Machine-learning estimates, not calculations

α-Al2O3 in R-3c, C on O's site next to a vacancy of Al by ML-predicted HSE06 (remark: shallow levels aren't counted) -> ε(+5/+3) referenced to the valence band edge 1.12 eV
silicon, complex of the Ba_Si substitutional defect and substitutional Pt on the Si site at nearest-neighbour separation by estimated HSE06 (remark: shallow levels aren't counted) -> ε(+1/0) − E_V 0.35 eV
SnO in P4/nmm, diffusing Co interstitials with charge +1, tetragonal by ML-r2SCAN -> diffusion barrier 0.74 eV
HfO2 in Pca21, mobile interstitial Se in charge state 0, polar orthorhombic by estimated HSE06 -> hopping barrier for long-range diffusion 1.16 eV
low quartz (SiO2), one Zr atom in place of a host Si atom directly beside substitutional I on the O site by ML-HSE06 -> defect-pair binding energy for I_O(+2) + Zr_Si(0) → I_O–Zr_Si(+2) 1.39 eV
cubic diamond (C), Co interstitial beside a C vacancy by estimated HSE06 -> binding energy evaluated at the conduction band's bottom 6.58 eV
GaP in F-43m, -1 state of Br in interstitial configuration, zinc-blende by ML-estimated r2SCAN -> migration barrier 0.92 eV
rhombohedral perovskite LaAlO3, Sc substituting for La beside Sc in place of one Al atom by ML-estimated HSE06 -> binding energy of the complex formed via Sc_Al(+1) + Sc_La(+1) → Sc_Al–Sc_La(+2) 0.36 eV
Si2N2O in Cmc21, Zn on the Si site paired with a vacant N site by ML-HSE06 -> binding energy, neutral complex from neutral partners 4.83 eV
monoclinic ZrO2, P at a site normally held by Zr immediately neighbouring C substituting for O by ML-predicted HSE06 -> defect-pair binding energy for C_O(+4) + P_Zr(+1) → C_O–P_Zr(+5) 2.12 eV
hexagonal La2O3, phosphorus on the oxygen site paired with a Fe_i interstitial by surrogate HSE06 (remark: shallow levels aren't counted) -> transition level above valence band (+7/+5) 1.74 eV
2H-MoS2 in P63/mmc, Se on the S sublattice in the first coordination shell of substitutional F on the S site by ML-predicted HSE06 -> association energy for F_S(+1) + Se_S(0) → F_S–Se_S(+1) 0.03 eV
rutile SnO2, N on O's site next to interstitial F by surrogate HSE06 -> binding energy of the neutral pair 0.53 eV
HfZrO4 in Pc, nearest-neighbor pair of Ge replacing a Zr atom and a Be_Hf substitution, an ordered alloy by ML-estimated HSE06 -> energy released by the reaction Be_Hf(+1) + Ge_Zr(0) → Be_Hf–Ge_Zr(+1) 0.83 eV
CdTe in F-43m, +1 state of the interstitial Cr atom, zinc-blende by ML-estimated r2SCAN -> activation energy for migration 0.55 eV
tetragonal SrTiO3 in I4/mcm, interstitial Cl with Sn on the Sr sublattice as its nearest neighbour by ML-HSE06 -> neutral binding energy 0.38 eV